Machine-learning estimates, not calculations

formula & space group & system & functional & remark & result \\
\hline
monoclinic HfO2 & - & nearest-neighbor pair of Ba on the Hf site and substitutional As on the Hf sublattice & estimated HSE06 & shallow levels aren't counted & thermodynamic +2/+1 level above the valence band 0.44 eV \\
wurtzite AlN & - & empty N lattice site paired with Te at a site normally held by N at nearest-neighbour distance & surrogate HSE06 & shallow levels aren't counted & ε(+2/+1) referenced to the valence band edge 3.37 eV \\
bixbyite In2O3 & - & substitutional Cl on the O sublattice next to Li on the In site & ML-predicted HSE06 & - & fixed-charge binding energy (q = +1) 1.09 eV \\
tetragonal SrTiO3 & I4/mcm & Ge-on-Sr substitution and an empty Ti lattice site side by side & ML-estimated HSE06 & shallow levels aren't counted & transition level below conduction band (-2/-4) 0.83 eV \\